Rough figures, taken from calculations and perturbed at random.

The approximate hybrid DFT (HSE06) prediction for the binding energy E_b (isolated defects minus complex) for neutral pair from neutral constituents of the Na_Ca–V_F pair in fluorite CaF2 is about 6.86 eV.
For tetragonal GeO2(110) on cubic HfO2(110), we find the approximate r2SCAN+rVV10 with HSE06 band edges valence-band offset (GeO2 minus HfO2) to be -0.1 eV.
Turning to cubic C(100) on TiO2(112) (I4_1/amd), the approximate r2SCAN+rVV10 with HSE06 band edges conduction-band offset (C minus TiO2) amounts to about 4.03 eV.
Approximate hybrid DFT (HSE06) | As in place of N at the interface of In0.25Ga0.75N on GaN(0001) (2.85×10¹⁴ per cm²) | partitioning energy (bulk In0.25Ga0.75N minus bulk GaN) | -0.3 eV
The binding energy E_b (isolated defects minus complex) for N_O⁺⁴ + Si_Hf⁰ → (N_O–Si_Hf)⁺⁴ obtained with approximate hybrid DFT (HSE06) for N on O's site next to Si on Hf's site in HfZrO4 (Pc, an ordered alloy) (remark: N_O–Si_Hf(+4) has rearranged away from the named sites) is 2.17 eV.
Modelling the interface between Al0.25Ga0.75As and the GaAs(001) substrate with approximate DFT (r2SCAN), one finds that the conduction-band offset (Al0.25Ga0.75As minus GaAs) is 0.2 eV.
For Sc migration by the vacancy mechanism in ZnO (P63mc, wurtzite, on Zn's site, paired with a vacancy of Zn, charge -1), the energy of the highest saddle point for an impurity jump at the approximate hybrid DFT (HSE06) level of theory is about 1.16 eV.
